Estimates for ideal, clean interfaces

- Fddd TiGe2(010) on Im-3m Mo(110): ML-r2SCAN+rVV10 work of separation (WoS) 3.77 J/m2
- Al (001) on a Mo-terminated Mo2B (001) (CuAl2 structure) substrate: ML-r2SCAN+rVV10 (remark: this method has passed no lab check, and failed one on pairs that react) interfacial cleavage energy 4.21 J/m2
- Pm-3m YbPd(110) on P21/c TaON(100): ML-r2SCAN+rVV10 (remark: this method failed a lab check: work of separation) work of separation (WoS) 1.99 J/m2
- ZrO2 (110) [Fm-3m] covered by ThNi2 (0001) [P6/mmm]: ML-r2SCAN+rVV10 (remark: this method failed a lab check: work of separation) work of separation (WoS) 1.95 J/m2
- Na (110) on a Sr-terminated SrHfO3 (101) (orthorhombic perovskite structure) substrate: ML-r2SCAN+rVV10 (remark: this method failed a lab check: a work of adhesion's change between two substrates) interfacial cleavage energy 0.54 J/m2
- MnO2 (100) [P4_2/mnm] covered by AgScO2 (01-12) [R-3m]: ML-r2SCAN+rVV10 work of separation (WoS) 1.15 J/m2
- Pb(001) on SrF2(110) (fluorite structure): ML-r2SCAN+rVV10 (remark: this method failed a lab check: a work of adhesion's change between two substrates) interfacial cleavage energy 0.28 J/m2
- Mg2Sn (111) [Fm-3m] covered by SnO2 (101) [P4_2/mnm]: ML-r2SCAN+rVV10 work of separation (WoS) 1.81 J/m2
- GeTe (100) [Fm-3m] covered by ZrRu (100) [Pm-3m]: ML-r2SCAN+rVV10 (remark: this method failed a lab check: work of separation) work of separation (WoS) 3.33 J/m2
- SrSi6N8 (100) [Imm2] covered by InI (010) [Cmcm]: ML-r2SCAN+rVV10 work of separation (WoS) 1.07 J/m2
- I41/amd Mo2N(001) on F-43m YNiBi(100): ML-r2SCAN+rVV10 (remark: this method failed a lab check: work of separation) work of separation (WoS) 2.2 J/m2
- I-42d AgInSe2(110) on F-43m TiNiSn(110): ML-r2SCAN+rVV10 work of separation (WoS) 2.01 J/m2